Surrogate-model predictions

Q: What does ML-HSE06 give for P substituting for Hf as a nearest neighbour of substitutional Ti on the Hf site in monoclinic HfO2?
A: The defect-pair binding energy for P_Hf(-1) + Ti_Hf(-1) → P_Hf–Ti_Hf(-2) is 0.1 eV.